Calculated results with some random noise added

formula, symmetry, system, functional, remark, result
HfSiO4, I41/amd, P on Si's site, approximate HSE06, some electrons of P_Si(-3) may be the host's own; some electrons of P_Si(-5) may be the host's own; P_Si(-5) may not be converged, location of ε(-3/-5) above the valence band edge 6.94 eV
zinc-blende GaAs, -, Ga on As's site, approximate HSE06, -, -1/-2 charge-state transition energy above the VBM 0.77 eV
bulk hexagonal BN, -, Si on the B sublattice directly beside a single B atom replacing N, approximate HSE06, -, transition level above valence band (+1/0) 2.46 eV
sapphire (Al2O3), -, C substituting for O in the first coordination shell of La substituting for Al, approximate HSE06, the host may rearrange around C_O–La_Al(+2), E(+2/0) − E_VBM 3.2 eV